Estimated by a model fitted to DFT

estimated HSE06 run on monoclinic HfO2 (P21/c), single N interstitial and the Hf-on-O substitution on neighbouring sites (remark: shallow levels aren't counted) finished: (-1/-2) level measured from the valence band maximum = 4.53 eV
estimated HSE06 run on w-AlN, substitutional Zn on the Al sublattice paired with a N interstitial (remark: shallow levels aren't counted) finished: +1/0 level relative to the VBM = 1.23 eV
ML-HSE06 run on α-Al2O3, O on the Al sublattice adjacent to Li substituting for Al (remark: shallow levels aren't counted) finished: transition level above valence band (+3/+2) = 0.34 eV
ML-estimated HSE06 run on α-quartz SiO2 (P3221), Cd_Si-Hf_Si complex (remark: shallow levels aren't counted) finished: transition level above valence band (+1/0) = 0.23 eV
surrogate HSE06 run on monoclinic ZrO2, indium replacing a zirconium atom paired with a Co_i interstitial (remark: shallow levels aren't counted) finished: transition level above valence band (0/-1) = 4.14 eV
ML-predicted HSE06 run on InGaZnO4 (P2/m), Ag_Zn-Al_In complex, an ordered alloy (remark: shallow levels aren't counted) finished: +1/0 level, VBM-referenced = 0.34 eV
ML-estimated HSE06 run on β-Si3N4, V_N defect as a nearest neighbour of the O_i defect (remark: shallow levels aren't counted) finished: energy of the +1/-1 transition above the valence band top = 1.88 eV
ML-estimated HSE06 run on bixbyite In2O3 (Ia-3), Cd at a site normally held by In adjacent to the N-on-O substitution (remark: shallow levels aren't counted) finished: E(+4/+3) − E_VBM = 0.84 eV
ML-estimated HSE06 run on wurtzite GaN, As on N's site next to Na on Ga's site (remark: shallow levels aren't counted) finished: (+2/+1) level measured from the valence band maximum = 0.74 eV
surrogate HSE06 run on Si-I, Fe_i interstitial paired with a H_i interstitial (remark: shallow levels aren't counted) finished: +1/0 level relative to the VBM = 0.05 eV
ML-estimated HSE06 run on anatase TiO2, Sn_Ti-O_i complex (remark: shallow levels aren't counted) finished: location of ε(+1/0) above the valence band edge = 1.23 eV
ML-estimated HSE06 run on bulk hexagonal BN, complex of Cd on the B site and substitutional N on the B sublattice (remark: shallow levels aren't counted) finished: ε(0/-1) − E_V = 3.24 eV
ML-HSE06 run on Hf0.5Zr0.5O2 in hafnia's polar orthorhombic form, with Hf and Zr in alternate (001) planes, substitutional aluminum on the hafnium sublattice paired with sulfur in place of one oxygen atom (remark: shallow levels aren't counted) finished: +3/+1 level, VBM-referenced = 2.13 eV
estimated HSE06 run on β-Ga2O3, complex of a Sn_Ga substitution and interstitial Ga (remark: shallow levels aren't counted) finished: thermodynamic +2/0 level above the valence band = 4.18 eV
surrogate HSE06 run on 4H-SiC, single K interstitial and substitutional P on the C site side by side (remark: shallow levels aren't counted) finished: ε(+2/0) referenced to the valence band edge = 2.97 eV
ML-predicted HSE06 run on alpha-quartz GeO2 (P3121), Ga on Ge's site next to interstitial Be (remark: shallow levels aren't counted) finished: transition level above valence band (+1/-1) = 5.27 eV
ML-HSE06 run on zinc-blende CdTe (F-43m), F-on-Te substitution as a nearest neighbour of the O-on-Te substitution (remark: shallow levels aren't counted) finished: transition level above valence band (+1/-1) = 1.45 eV
estimated HSE06 run on hexagonal La2O3, complex of a boron atom occupying a lanthanum site and substitutional silicon on the oxygen sublattice (remark: shallow levels aren't counted) finished: position of the -2/-4 level above the VBM = 4.96 eV
ML-HSE06 run on CaF2 (Fm-3m), Y on Ca's site next to interstitial Cr (remark: shallow levels aren't counted) finished: transition level above valence band (+3/+2) = 3.68 eV
ML-estimated HSE06 run on bulk 2H-MoS2, Te-on-S substitution directly beside the Cl_S substitutional defect (remark: shallow levels aren't counted) finished: thermodynamic +1/0 level above the valence band = 0.93 eV
estimated HSE06 run on zinc-blende SiGe, one N atom in an interstitial position adjacent to the F_i defect, an ordered alloy (remark: shallow levels aren't counted) finished: 0/-2 charge-state transition energy above the VBM = 0.98 eV